# Surrogate-model predictions (not simulated directly)

With ML-r2SCAN+rVV10, we obtain for two-layer BiBr2 (remark: this method failed a lab check) a work of separation W_sep of 0.19 J m⁻².
With ML-r2SCAN+rVV10, we obtain for two-layer AgGaP2Se6 (remark: this method failed a lab check) a work of separation W_sep of 0.27 J m⁻².
With ML-r2SCAN+rVV10, we obtain for bilayer ZrI2 (remark: this method failed a lab check) a work of separation W_sep of 0.25 J m⁻².
Calculations on two-layer Zn2In2S5 with ML-r2SCAN+rVV10 (remark: this method failed a lab check) yield a work of separation W_sep of 0.52 J m⁻².
Calculations on bilayer gallium (group 64) with ML-r2SCAN+rVV10 (remark: this method failed a lab check) yield a work of separation W_sep of 0.36 J m⁻².
With ML-r2SCAN+rVV10, we obtain for bilayer Ca2CuO2Br2 (remark: this method failed a lab check) a work of separation W_sep of 0.27 J m⁻².
Calculations on two-layer FeAsS3 with ML-r2SCAN+rVV10 (remark: this method failed a lab check) yield a work of separation W_sep of 0.29 J m⁻².
With ML-r2SCAN+rVV10, we obtain for two-layer Sr2As2Te5 (remark: this method failed a lab check) a work of separation W_sep of 0.33 J m⁻².
With ML-r2SCAN+rVV10, we obtain for two-layer Ga2TeBr2 (remark: this method failed a lab check) a work of separation W_sep of 0.19 J m⁻².
With ML-r2SCAN+rVV10, we obtain for two-layer NiGeO3 (remark: this method failed a lab check) a work of separation W_sep of 0.41 J m⁻².
With ML-r2SCAN+rVV10, we obtain for two-layer HoAgSb2S6 (remark: this method failed a lab check) a work of separation W_sep of 0.34 J m⁻².
With ML-r2SCAN+rVV10, we obtain for two-layer CdC4N2H4Cl2 (remark: this method failed a lab check) a work of separation W_sep of 0.32 J m⁻².